Estimates, from a fitted model

Columns: ML-estimated band gap [eV]; ML-estimated Debye temperature θ_D [kelvin]; ML-estimated Young's modulus [GPa]
Bi2O1.35Te1.65, 0.28 165 57
HoLi2NaCl6 (No. 225), 6.74 245 31
PrLa0.08Nd0.92O3, 4.67 379 150
ScSr2O3Br, 5.03 358 110
Cu0.01Ag0.99AlGeSe4, 2.20 216 50
Y2SeS2, 2.87 287 80
Ga0.8Al0.2S, 2.67 258 52
Al0.448La0.192In0.13Ga0.23N (No. 186), 3.39 542 210
CaB2Se4, 2.76 243 49
Ge0.32Mn0.68Sb2Te4, 0.35 173 47
Gd4Ca3O9, 5.31 397 150
Zn4Al3KO9 (No. 13), 3.63 465 120
La0.2Sm0.8H2.9, 2.24 399 110
NaY(CO3)2, 6.34 453 80
MgSrGeSe4, 2.41 229 48
Cd5Cr4Ho6S20, 1.68 259 76
YV3S6, 0.37 387 110
Fe2GdBrO4, 1.78 343 100
Ba0.97C0.03YSn4N7, 2.06 420 190
TbCsSe4, 1.69 184 41
HgNa6Se4 (No. 186), 2.18 209 33
K2MgSi3Se8, 2.96 192 29
Rb2TiI4Br2, 1.03 115 16
La3As0.99Sb0.01S5Br2, 2.84 236 54